Compound  Space group  Case  Method  Result
Y₂Ca₂Se₅  R3̄m  (011̄2) slab  an ML model of the study of adsorption in HSE06+D4 (starting from r²SCAN's structures)  hydrogen adsorption energy E_ads at the HSE06-D4 level 1.08 eV
Ti₆Hf₃C₆N₂  C2/m  (131) slab  an ML model of the study of adsorption in HSE06 (starting from r²SCAN's structures)  ΔE_H* (HSE06) -0.85 eV
Ag₄₂Rb₅  Cmmm  (021) slab  ML-BEEF-vdW, on RPBE's structures  BEEF-vdW hydrogen adsorption energy E_ads -0.05 eV
Ag3Au2Ir  Fddd  (110) surface  ML-r2SCAN  E_ads of CO (r2SCAN) -2.01 eV
Th₃ZrC₄  R3̄m  (022̄1) slab  an ML model of the study of adsorption in HSE06+D4 (starting from r²SCAN+rVV10's structures)  E_ads of CO (HSE06+D4) -2.39 eV
In₆Sc₅  P4/mmm  (113) slab  ML-RPBE  N adsorption energy (RPBE) -1.98 eV
Bi₂MnTi₄  I4/mcm  (110) slab  ML-r2SCAN  meta-GGA (r2SCAN) adsorption energy for *H -1.08 eV
IrCo₃  P6₃/mmc  (101̄0) slab  ML-r2SCAN  meta-GGA (r2SCAN) adsorption energy for *H -0.61 eV
PdRh₆Zr₂  Fm3̄m  (111) slab  an ML model of the study of adsorption in HSE06 (starting from r²SCAN+rVV10's structures)  ΔE_ads(CO) at the HSE06 level -2.41 eV
Ti2GaSi3  Amm2  (001) surface  an ML model of the study of adsorption in HSE06+D4 (starting from r²SCAN's structures)  E_ads of OH (HSE06+D4) -0.27 eV
TaHf₂MnN₅  C2/m  (132) slab  ML-r2SCAN  E_ads of H₂O (r2SCAN) -1.08 eV
CaMg2Se3  P-3m1  (10-10) surface  an ML model of the study of adsorption in HSE06+D4 (starting from r²SCAN+rVV10's structures)  hydrogen adsorption energy E_ads at the HSE06-D4 level 1.02 eV
Pd₅As₃  Imm2  (101) slab  ML-RPBE  energy of adsorption of CO (GGA-RPBE) -0.88 eV
AlAgCa₆  I4/mmm  (110) slab  ML-RPBE  N adsorption energy (RPBE) -1.47 eV
CuLaSi  Immm  (010) slab  ML-RPBE  H adsorption energy (RPBE) -0.58 eV
Zr7Sc4TaC12  P21/m  (001) surface  ML-r2SCAN  meta-GGA (r2SCAN) adsorption energy for *N -1.30 eV
ordered Mg₀.₇₅Cd₀.₂₅  Pm3̄m  (110) slab  ML-BEEF-vdW, on RPBE's structures  adsorption energy ΔE_ads of CO calculated with the BEEF-vdW functional -0.45 eV
Ge4Zn3Al  P4/mmm  (001) surface  ML-r2SCAN  meta-GGA (r2SCAN) adsorption energy for *S -0.70 eV
lead titanate  R3m  (112̄0) slab  an ML model of the study of adsorption in HSE06 (starting from r²SCAN's structures)  ΔE_ads(OH) at the HSE06 level 1.08 eV
La₄Cs₂Te₅  P3̄m1  (101̄0) slab  ML-RPBE  energy of adsorption of OH (GGA-RPBE) -1.90 eV
CuTi₃₃YN₃₀  P6₄22  (101̄2) slab  an ML model of the study of adsorption in HSE06 (starting from r²SCAN's structures)  ΔE_ads(OH) at the HSE06 level -2.30 eV
PbBeAg₂Se₄  I4̄  (103) slab  an ML model of the study of adsorption in HSE06 (starting from r²SCAN+rVV10's structures)  ΔE_O* (HSE06) 1.24 eV
Al₂Ta₂Ti₅  C2/m  (201̄) slab  ML-r2SCAN  meta-GGA (r2SCAN) adsorption energy for *H -1.19 eV
Mg₇Ba₆  R3̄m  (101̄1) slab  ML-RPBE  energy of adsorption of CH₃ (GGA-RPBE) 0.42 eV
magnesium aluminate  Pmma  (012) slab  an ML model of the study of adsorption in HSE06 (starting from r²SCAN's structures)  ΔE_F* (HSE06) 0.40 eV
Bi₂LaTm  I4₁/amd  (101) slab  ML-r2SCAN  meta-GGA (r2SCAN) adsorption energy for *H 0.15 eV
Ga₂FeLa  Cmcm  (150) slab  ML-RPBE  H adsorption energy (RPBE) -0.39 eV
Zn₃Au₂La  C2/m  (113̄) slab  an ML model of the study of adsorption in HSE06 (starting from r²SCAN's structures)  ΔE_ads(OH) at the HSE06 level -1.27 eV
Ga₂Co₂YLa  P3̄m1  (0001) slab  ML-r2SCAN  meta-GGA (r2SCAN) adsorption energy for *Cl -3.02 eV
FeCoCaO₄  Imma  (110) slab  ML-r2SCAN  E_ads of CO (r2SCAN) -1.13 eV
TiLaPO  P4/nmm  (111) slab  ML-RPBE  energy of adsorption of OH (GGA-RPBE) -1.61 eV
FeNiLaAs₂  P4/nmm  (112) slab  ML-RPBE  N adsorption energy (RPBE) 0.37 eV